Machine-learning estimates, not calculations

* nickel germanide (210) (MnP structure) covered by thallium(0001): ML-estimated r²SCAN+rVV10 (remark: this method has passed no lab check, and failed one on pairs that react) work of interfacial separation per unit area 1.35 J/m^2
* rhombohedral trinickel diselenide (101̄1) with a cubic zirconium carbide (100) overlayer: ML-estimated r²SCAN+rVV10 interface separation energy 1.57 J/m^2
* Pm-3m Ti3AlN(100) on Pbcm PbO(100): ML-estimated r²SCAN+rVV10 (remark: this method failed a lab check: work of separation) interface separation energy 0.72 J/m^2
* tetragonal Y₂BiO₂(101) with a hexagonal dysprosium(101̄0) overlayer: ML-estimated r²SCAN+rVV10 interface separation energy 2.1 J/m^2
* orthorhombic AuSn₄(010) with a rutile ruthenium dioxide (110) overlayer: ML-estimated r²SCAN+rVV10 interface separation energy 1.88 J/m^2
* tetragonal hafnium oxide (100) with a cubic titanium cobalt antimonide (110) overlayer: ML-estimated r²SCAN+rVV10 interface separation energy 1.63 J/m^2
* trigonal magnesium iodide (0001) with a tetragonal tetrapalladium sulfide (110) overlayer: ML-estimated r²SCAN+rVV10 (remark: this method failed a lab check: work of separation) interface separation energy 0.64 J/m^2
* trigonal gallium arsenate (0001) with a C40 niobium digermanide (0001) overlayer: ML-estimated r²SCAN+rVV10 (remark: this method failed a lab check: work of separation) interface separation energy 2.11 J/m^2
* orthorhombic Zr₃AlN(001) with a bcc tantalum(110) overlayer: ML-estimated r²SCAN+rVV10 interface separation energy 3.68 J/m^2
* bcc chromium(100) with a cubic ruthenium aluminide (111) overlayer: ML-estimated r²SCAN+rVV10 interface separation energy 4.99 J/m^2
* Pm-3m SrMg(110) on I4/mcm Ta2Ni(110): ML-estimated r²SCAN+rVV10 interface separation energy 2.42 J/m^2
* lithium aluminate (100) (γ-LiAlO2 structure) covered by Pt₃Sn(111): ML-estimated r²SCAN+rVV10 (remark: this method failed a lab check: a work of adhesion's change between two substrates) work of interfacial separation per unit area 0.68 J/m^2